crystal & symmetry & case & theory & valence band maximum below the vacuum level [eV] \\
\hline
Sc₁₂GeO₂₀(110) surface & I23 & from the bulk band edges & ML-r²SCAN & 6.40 \\
BaCrO4 & I41/a & (001) surface, from the bulk band edges & ML-HSE06 & 7.94 \\
Li₆Ni₂O₇(110) surface & P1̄ & from the bulk band edges & ML-HSE06 & 6.05 \\
Li3La2Sc3Se9O36 & I-42m & (001) surface, from the bulk band edges & ML-r²SCAN & 8.36 \\